Output of a DFT surrogate for real and hypothetical materials

Calculations on TaO₂(110) (P4₂/mnm)/LaOS(110) (Cmce) with ML-r²SCAN+rVV10 (remark: this method failed a lab check) yield a work of separation of 1.30 J/m². Calculations on Li vacancy in LiAlTe2 (I-42d) with ML-HSE06 (remark: further charges may be stable) yield a transition level above valence band (0/-1) of 0.40 eV. With ML-r²SCAN+U, we obtain for orthorhombic BaCr₂O₆ (Cmcm) a formation energy of -2.26 eV/atom. With ML-r²SCAN+rVV10 with HSE06 band edges, we obtain for Co(0001) on TeO2(101) (paratellurite structure) an electron barrier of 1.79 eV. With ML-r2SCAN, we obtain for a neutral C vacancy in Ho3ZrC4 (Cmmm) (C-rich) a formation energy of -0.07 eV. With ML-r²SCAN with HSE06 band edges, we obtain for the C_P defect in monoclinic BaCuSi₂P₃ (P2₁/m) (defect formation energy minimized over growth conditions) (remark: further charges may be stable) a formation energy with Fermi level in mid gap of 2.43 eV. With ML-HSE06 + SOC, we obtain for the junction between In₀.₆₈₇₅Al₀.₃₁₂₅As₀.₁₂₅Sb₀.₈₇₅ and Al₀.₆₈₇₅In₀.₃₁₂₅As, strained to Al₀.₈₁₂₅Ga₀.₁₈₇₅Sb (001) (remark: this method failed a lab check) a hole barrier from the first layer into the second of 0.63 eV. With ML-r2SCAN, we obtain for monoclinic Y₂Ge₄CN₆ (P2₁/c) a formation energy of -0.64 eV/atom. With ML-r²SCAN with HSE06 band edges, we obtain for a LaCu₂ contact to 4H-SiC(0001) (remark: this method failed a lab check) an electron barrier of 1.24 eV. With ML-HSE06, we obtain for W on Nb's site in Ba2InNbO6 (Fm-3m) (remark: further charges may be stable) a transition level above valence band (+1/0) of 3.91 eV. With ML-r²SCAN with HSE06 band edges, we obtain for CrB on InGaP2(001) (remark: this method failed a lab check) an electron barrier of 0.78 eV. Calculations on Co6RhPd (Fm-3m) with ML-r2SCAN yield a predicted band gap of 0.00 eV. With ML-HSE06 + SOC, we obtain for the junction between In₀.₁₂₅Ga₀.₈₇₅As₀.₂₅P₀.₇₅ and Ga₀.₃₇₅Al₀.₆₂₅As, strained to AlAs₀.₁₂₅P₀.₈₇₅ (001) (remark: this method failed a lab check) an electron barrier from the first layer into the second of -0.26 eV. Calculations on Pb diffusing interstitially in tetragonal PbTiS₃ (P4mm) (ion charge: 2, path: the easiest) with ML-r²SCAN on a learned potential's paths yield a migration barrier of 0.38 eV. With ML-r²SCAN+rVV10, we obtain for a (010)-oriented orthorhombic V₄GeBi₃ surface (Pmma) a surface energy of 0.38 J/m2. With an ML model of a dielectric-dependent hybrid + SOC, we obtain for the junction between K₀.₅Ag₀.₅Nb₀.₅Sb₀.₅O₃ and BaTi₀.₇₅Zr₀.₂₅O₃, strained to NdScO₃ (001) (remark: this method failed a lab check) an electron barrier from the first layer into the second of -0.60 eV. Calculations on trigonal K₅Sr₆Mg₇ (P-3m1) with ML-r²SCAN, quasi-harmonic to first order yield a mean linear thermal expansion at 300 K by r2SCAN of 26.4 10⁻⁶/K. Calculations on trigonal BaPInO₄ (P3m1) with ML-r²SCAN+U yield a shear modulus of 17.5 GPa. With ML-r²SCAN+D3, we obtain for melt-quenched amorphous Ge₃₂Se₃₂Si₁₅Te₂₁ (remark: a learned potential made the glass) a formation energy of -0.09 eV/atom. With ML-HSE06, we obtain for the V_O⁰ defect in tetragonal Ag₂CaGeO₄ (I-4) (in the oxygen-rich limit) a formation energy of 2.91 eV. Calculations on InGaO₃(0001) (P6₃/mmc)/4H SiC(10-10) with ML-r²SCAN+rVV10 (remark: this method failed a lab check) yield a work of separation of 2.72 J/m². With ML-r2SCAN, we obtain for a-Fe₆₈Ta₂₀W₁₂ (remark: a learned potential made the glass) a formation energy of 0.20 eV/atom. Calculations on TiSe(10-10) (P6₃/mmc)/KSmS₂(10-14) (R-3m) with ML-r²SCAN+rVV10 with HSE06 band edges (remark: this method failed a lab check; 4f levels left out) yield an electron barrier of 1.03 eV. Calculations on a (110)-oriented cubic Cs₂RbCoH₆ surface (Fm-3m) with ML-r2SCAN yield a surface energy of 0.30 J/m2. With ML-r²SCAN+rVV10 with HSE06 band edges, we obtain for F-43m CdS(110) on P42/mnm ZrO2(100) a valence offset (film less substrate) of 1.67 eV. With ML-r²SCAN+rVV10 with HSE06 band edges, we obtain for the RuO₂(110)/1L phosphorene junction (remark: this method failed a lab check) an electron barrier of 0.35 eV. Calculations on amorphous Y0.6Ta0.4O1.9 on In2AsP with ML-r²SCAN with hybrid band edges (remark: a learned potential made the glass; this method failed a lab check) yield an electron barrier of 2.77 eV. With ML-r²SCAN+rVV10 with HSE06 band edges, we obtain for MgAg(110) (Pm-3m)/AlInN₂(010) (Pmc2₁) [wurtzite (10-10)] (remark: this method failed a lab check) an electron barrier of 0.83 eV. With ML-HSEsol, we obtain for monoclinic Ca₇Cu₁₆GeSb₁₆ (C2/m) a formation energy of -0.41 eV/atom. Calculations on rhombohedral MnSc₂ZrS₆ (R3) with ML-r2SCAN (remark: without LO-TO splitting) yield a highest zone-center phonon frequency of 352 cm-1. Calculations on a (110)-oriented orthorhombic Mo₂AuB₂ surface (Pnnm) with ML-r2SCAN yield a work function of 4.75 eV. With ML-r²SCAN with HSE06 band edges, we obtain for the Tiᵢ defect in monoclinic Th₂Pa₂TiO₁₁ (P2₁/c) (defect formation energy minimized over growth conditions) (remark: further charges may be stable) a formation energy with Fermi level in mid gap of -1.69 eV.